Predictions of a model fitted to DFT:

ML-r²SCAN+U and HSE06 run on LiMg2F6 (P42nm) finished: ε_inf = 2.3
ML-r2SCAN run on Si7GeBi8Te24 (P-1) finished: high-frequency dielectric constant ε∞ (r2SCAN) = 13